Estimated by a model fitted to DFT

Crystal; Theory; Remark; Result
cubic MgAg(110) on top of orthorhombic BiInO3(100); ML-r2SCAN+rVV10; this method failed a lab check: work of separation; work of interfacial separation 1.7 J m⁻²
orthorhombic CaSnO3(010) on top of orthorhombic PdSe2(001); ML-r2SCAN+rVV10; -; work of interfacial separation 0.7 J m⁻²
hexagonal Cr2AlC(0001) on top of cubic ZrRh3(100); ML-r2SCAN+rVV10; -; work of interfacial separation 5.6 J m⁻²
tetragonal YSi2(001) on top of tetragonal Y2BiO2(001); ML-r2SCAN+rVV10; -; work of interfacial separation 2.5 J m⁻²
C2/m Ni3Sn4(100) on Pnma Sr2Si(001); ML-r2SCAN+rVV10; this method failed a lab check: work of separation; work of interfacial separation 1.9 J m⁻²
Os(0001)/MoSi2(110) interface; ML-r2SCAN+rVV10; this method has passed no lab check, and failed one on pairs that react; work of separation (WoS) 4.8 J m⁻²
body-centered cubic Nb(100) on top of L12 NbRh3(111); ML-r2SCAN+rVV10; -; work of interfacial separation 4.6 J m⁻²
Fe(110)/B-terminated W2B(001) interface; ML-r2SCAN+rVV10; this method has passed no lab check, and failed one on pairs that react; work of separation (WoS) 4.7 J m⁻²
MgCu2-type ZrW2(111) on top of B2 HoHg(110); ML-r2SCAN+rVV10; -; work of interfacial separation 3.4 J m⁻²
orthorhombic YGe3(010) on top of cubic SnF3(100); ML-r2SCAN+rVV10; this method failed a lab check: work of separation; work of interfacial separation 3.2 J m⁻²
tetragonal Ni2B(101) on top of trigonal Sc2C(0001); ML-r2SCAN+rVV10; -; work of interfacial separation 3.9 J m⁻²
hexagonal Ta2GaC(0001) on top of α-Li2O(111); ML-r2SCAN+rVV10; this method failed a lab check: work of separation; work of interfacial separation 2.1 J m⁻²
Im-3m Ta(110) on P63/mmc Mg(10-11); ML-r2SCAN+rVV10; -; work of interfacial separation 2.6 J m⁻²
hexagonal MoSe2(0001) on top of monoclinic Al2O3(100); ML-r2SCAN+rVV10; -; work of interfacial separation 0.4 J m⁻²
δ-TaNi3(010) on top of cubic ZrRu(110); ML-r2SCAN+rVV10; -; work of interfacial separation 4.7 J m⁻²
W(110)/NaCl(110) interface; ML-r2SCAN+rVV10; this method failed a lab check: a work of adhesion's change between two substrates; work of separation (WoS) 0.6 J m⁻²
cubic TaC(100) on top of tetragonal Ni2B(211); ML-r2SCAN+rVV10; -; work of interfacial separation 3.4 J m⁻²
Fm-3m PbSe(100) on Pnma GeS(100); ML-r2SCAN+rVV10; -; work of interfacial separation 0.4 J m⁻²
hexagonal LiPd(10-11) on top of cubic GaP(110); ML-r2SCAN+rVV10; this method failed a lab check: work of separation; work of interfacial separation 1.7 J m⁻²
Fd-3m ZrMo2(110) on P63/mmc Ti3AlC2(0001); ML-r2SCAN+rVV10; -; work of interfacial separation 4 J m⁻²
cubic ZrMo2(111) on top of MgCu2-type NdPt2(111); ML-r2SCAN+rVV10; -; work of interfacial separation 5 J m⁻²
hexagonal LaCu2(0001) on top of cubic CoSi2(110); ML-r2SCAN+rVV10; -; work of interfacial separation 3 J m⁻²
P63/mmc GaS(0001) on Fm-3m Li2Te(111); ML-r2SCAN+rVV10; -; work of interfacial separation 0.2 J m⁻²
cubic KHgF3(110) on top of cubic C(111); ML-r2SCAN+rVV10; -; work of interfacial separation 2.2 J m⁻²
I4/mcm CuAl2(110) on P4/nmm HfSiS(001); ML-r2SCAN+rVV10; -; work of interfacial separation 0.6 J m⁻²
FeB-type TiB(101) on top of orthorhombic TiGe2(111); ML-r2SCAN+rVV10; -; work of interfacial separation 3.7 J m⁻²
columbite-type MgNb2O6(010) on top of α-CaF2(111); ML-r2SCAN+rVV10; -; work of interfacial separation 0.8 J m⁻²
P63/mcm Hf5Ge3(10-10) on Fm-3m NiSi2(110); ML-r2SCAN+rVV10; -; work of interfacial separation 3.7 J m⁻²
trigonal ZrTe2(0001) on top of hexagonal MoP(10-11); ML-r2SCAN+rVV10; -; work of interfacial separation 1.1 J m⁻²
tetragonal MoO2(001) on top of cubic HoTe(100); ML-r2SCAN+rVV10; -; work of interfacial separation 1.7 J m⁻²
Fd-3m SrPd2(100) on P-4m2 Ga2AsP(001) [zincblende (100)]; ML-r2SCAN+rVV10; this method failed a lab check: work of separation; work of interfacial separation 2.6 J m⁻²
P-3m1 CaI2(0001) on Fd-3m C(111); ML-r2SCAN+rVV10; -; work of interfacial separation 0.5 J m⁻²